Neural-network predictions for possibly hypothetical materials (not first-principles results).

[ML-r2SCAN+rVV10] film of Ti2AlN (0001) on LiCl (100) (remark: this method failed a lab check): work of interfacial separation = 0.61 J m⁻²
[ML-r²SCAN] Mo (Im-3m), dilute Fe solute: solution enthalpy referenced to the pure solute element = 0.61 eV
[ML-r2SCAN+rVV10] SrPF5 (Pbcm, #57): predicted band-gap energy = 5.94 eV
[ML-HSE06] Ga2TeS2 (Cc, #9), tellurium-site dysprosium (remark: further charges may be stable; 4f levels left out): (0/-1) acceptor level above the valence band = 1.42 eV
[ML-r²SCAN] MnRhMo2 (I4/mmm, #139), neutral manganese vacancy defect, Mn-rich conditions: formation energy E_f = 2.32 eV
[ML-r²SCAN] Ga2Zr2S7 (Fd-3m), neutral Ga vacancy, Ga-rich: formation energy E_f = 3.52 eV
[ML-HSE06+SOC] GaAs0.75P0.25/GaAs on Ge(110) (remark: this method failed a lab check): valence band step from the second layer to the first layer = -0.08 eV
[ML-r2SCAN+rVV10] Ba5Ce4Bi5 (P4nc, #104): shear modulus G = 18.3 GPa
[ML-r²SCAN] ordered Ni3Ga0.5Al0.5 (P4/mmm, #123): bulk modulus B_0 = 204 GPa
[ML-r²SCAN] Zr2Ir3Al (Cmmm, #65): electrical resistivity at 300 K = 26.0 μΩ·cm
[ML-r2SCAN+rVV10] Pd2TlSe3 homobilayer (remark: this method failed a lab check): interlayer separation energy = 0.526 J m⁻²
[ML-r2SCAN with HSE06's shift] amorphous Hf0.64Bi0.26Y0.1O0.89N0.62 (remark: a learned potential made the glass; this method failed a lab check): predicted band gap energy by the Tauc method = 2.91 eV
[ML-r²SCAN] amorphous Zr71Pt29 (remark: a learned potential made the glass): ρ = 9.64 g/cm³
[ML-r²SCAN] Ta3Ag/a-SiO2 gate stack (remark: a learned potential made the glass): unrelaxed W_sep = 1.09 J m⁻²
[an ML model of a learned potential] amorphous Si0.47Sc0.22Al0.19Y0.12O1.14N0.4: ρ = 3.28 g/cm³
[ML-r²SCAN] Fe3InC (Pm-3m, #221): direction-averaged coefficient of linear thermal expansion (CLTE) at 300 K = 12.1 ppm/K